Properties predicted by machine learning for possibly hypothetical materials.

Crystal; Symmetry; Theory; ε_2^inter(0.75 eV)
CaLaAg4; Imm2, No. 44; ML-r2SCAN; 51
Mg4Ag2Te3Pd2Au8; R-3m, No. 166; ML-r2SCAN; 32.0
TiPt2In2; P4/mbm, No. 127; ML-r2SCAN; 37.6
PrTa2Mn2N6; I4/mmm; ML-r2SCAN; 6.1
La2ScIn3; P4/mmm, No. 123; ML-r2SCAN; 43.5
BaSr8Al2Ga2Ge7; Pm, No. 6; ML-r2SCAN; 7.1
TlCrOsO6; P312, No. 149; ML-r2SCAN; 9.2
V2RuIr5; Pbam, No. 55; ML-r2SCAN; 54
WPt3La2; P4/mmm, No. 123; ML-r2SCAN; 35.6
La2In7AsRh2; Pmmn, No. 59; ML-r2SCAN; 37.0
BaAg2Ni2; C2/m, No. 12; ML-r2SCAN; 31.1
Er2NiSi2; C2/m; ML-r2SCAN; 30.5